Learned estimates of DFT results for known or invented materials (not calculations):

1. CoAl(110)/Co2Si-type Ni2Si(100): ML-r²SCAN+rVV10 metal–substrate distance 1.71 Å
2. CsVAc2O8 in P31: ML-r²SCAN+U shifted to the HSE06 gap optical birefringence (λ → ∞) 0.042
3. SrAlSbO in P63mc: ML-HSE06 birefringence Δn 0.501
4. YbHP4O12 in P-1: ML-r²SCAN shifted to the HSE06 gap predicted energy difference ΔE (absorption onset minus band gap) 0.177 eV